Machine-learning estimates, not calculations

When Ca_Sc–V_Sc pair in the -4 charge state in Sc2O3 (space group Ia-3) (bixbyite) is calculated with surrogate HSE06, the migration energy is 2.51 eV.

When Na substituting for Hf next to a W atom occupying a Hf site in polar orthorhombic HfO2 is calculated with surrogate HSE06 (remark: shallow levels aren't counted), the +2/+1 ionization level above the VBM is 0.64 eV.

We ran ML-estimated HSE06 on the W_Ga substitutional defect next to La on the Ga sublattice in wurtzite GaN (remark: shallow levels aren't counted) and found that its energy of the +3/+2 transition above the valence band top is 1.26 eV.

When a chromium interstitial beside a missing oxygen atom in HfZrO4 (space group Pc) (an ordered alloy) is calculated with surrogate HSE06, the binding energy at E_F = mid-gap is 0.32 eV.

When a Pt_C substitution next to a Be_i interstitial in 3C-SiC is calculated with ML-estimated HSE06 (remark: shallow levels aren't counted), the +3/+2 thermodynamic level (from VBM) is 0.02 eV.

When a nearest-neighbor pair of substitutional O on the As sublattice and O replacing an As atom in zinc-blende GaAs (space group F-43m) is calculated with ML-predicted HSE06, the binding energy evaluated at the valence band's top is 0.16 eV.

When the 1NN complex of substitutional Te on the O site with an extra Cu atom between lattice sites in α-quartz SiO2 is calculated with ML-predicted HSE06, the binding energy (positive if they attract) (Te_O(0) + Cu_i(+1) → Te_O–Cu_i(+1)) is 0.77 eV.

When C substituting for Te adjacent to an interstitial Mn atom in zinc-blende CdTe is calculated with estimated HSE06, the complex binding energy with E_F at the conduction band's bottom is 0.9 eV.

When a single Na atom replacing Zr and Ag at a site normally held by Zr side by side in m-ZrO2 is calculated with ML-estimated HSE06 (remark: shallow levels aren't counted), the ε(-4/-5) − E_V is 2.57 eV.

We ran estimated HSE06 on the Y_Si-K_i complex in ZrSiO4 (space group I41/amd) (remark: shallow levels aren't counted) and found that its (+1/0) level measured from the valence band maximum is 0.78 eV.

When Hf on Ce's site next to Ti on Ce's site in ceria (CeO2) (space group Fm-3m) is calculated with ML-HSE06, the binding energy of the complex formed via Hf_Ce(0) + Ti_Ce(-1) → Hf_Ce–Ti_Ce(-1) is 0.22 eV.

When a single Cl interstitial paired with an extra Li atom between lattice sites at nearest-neighbour distance in anatase TiO2 is calculated with estimated HSE06, the binding energy, neutral complex from neutral partners is 0.68 eV.

When a nearest-neighbor pair of a Li_W substitution and C substituting for Se in 2H-WSe2 (space group P63/mmc) is calculated with estimated HSE06, the stabilization energy of the pair in C_Se(-1) + Li_W(-2) → C_Se–Li_W(-3) is -0.05 eV.

We ran estimated HSE06 on P in place of one Si atom beside a Nb_Si substitution in β-Si3N4 and found that its binding energy (positive if they attract) (Fermi level at the conduction band's bottom) is 0.01 eV.

When Mn on the Si site paired with a Si vacancy in charge state +2 in silicon is calculated with surrogate r2SCAN, the rate-limiting migration barrier is 1.61 eV.

We ran surrogate HSE06 on a complex of Ca at an Al site and a Hf atom occupying an Al site in α-Al2O3 and found that its binding energy with pair and constituents neutral is 6.5 eV.